Learned estimates of DFT results for real and hypothetical materials (not calculations).

Formula & Space group & Method & D_calc [g cm⁻³] \\
\hline
Zr7N2 & #12 & ML-DFT (r2SCAN) & 6.49 \\
Cs6TaNbO16 & #9 & ML-DFT (r2SCAN) & 4.78 \\